# A fitted model's guesses for possibly hypothetical materials (not calculations)

Within ML-DFT (r2SCAN), silver containing dissolved manganese at 600 kelvin is found to have a grain boundary segregation free energy of 0.0 eV.

Within ML-DFT (r2SCAN), the InGaAs2(001)–Nb5Si3 interface is found to have a γ_int of 0.9 J m-2.

monoclinic Y6Si3Te2At6Pb2 [P21] was studied in ML-r2SCAN+rVV10, where its effective mass of electrons equals 0.5 mₑ.

Within ML-hybrid DFT (HSE06), a (-111)-oriented triclinic FeNb2O7 surface [P1] (from the bulk band edges) is found to have an IP of 8.2 eV.

Within ML-r2SCAN+rVV10, amorphous silicon boron aluminum oxide (Si0.64B0.18Al0.18O1.82) (remark: a learned potential made the glass) is found to have a Young's modulus (Y) of 62 GPa.

Within ML-r2SCAN+U, cubic GeTe3O8 [Ia-3] (300 K) is found to have an isotopically pure lattice thermal conductivity of 2.6 W/(m·K).

triclinic Ba6Ag15Sn2Se14S6 [P1] was studied in ML-r2SCAN+rVV10, where its ω_p equals 1.3 eV.

orthorhombic AuInBiTe3 [Cmcm] was studied in ML-r2SCAN+rVV10, where its estimated energy gap equals 0.0 eV.

trigonal Th2Sc9Cu2Ni12Sn13 [P31m] was studied in ML-DFT (r2SCAN), where its B_0 equals 109 GPa.

Within ML-DFT (r2SCAN), Ga and Ta on each other's sites in GaTaO4 [C2/m] (charge: 0) is found to have a defect formation energy E_form of a closely spaced antisite pair of 1.6 eV.

orthorhombic Fr2Na6Sr3Cd3As10 [Pmc21] was studied in ML-hybrid DFT (HSE06), where its estimated energy gap equals 0.8 eV.

Within ML-DFT (r2SCAN), tetragonal Mn4AlVCuNi [I4/mmm] is found to have an ω_p of 3.6 eV.